Estimates, from a fitted model

Columns: ML-estimated refraction index; ML-estimated thermal conductivity [W m⁻¹ K⁻¹]; ML-estimated highest zone-center phonon frequency [meV]
Cs2H12O14S2Zn 1.49, 0.80, 396
AsFMnSr 2.53, 4.36, 35.3
HoLaV2O8 2.01, 5.3, 111